CaAgCuCl4 (space group Imma) was studied in ML-r2SCAN, where its K0 equals 37.5 GPa.